Properties predicted by machine learning (not first-principles results):

According to ML-r2SCAN meta-GGA, the (101) facet of MgSb2Se4 (space group P-1) has an ionization potential of 5.36 eV.

At the ML-r2SCAN meta-GGA level, the (001) facet of SrNbVO6 (space group Pnc2) shows an ionization potential of 7.20 eV.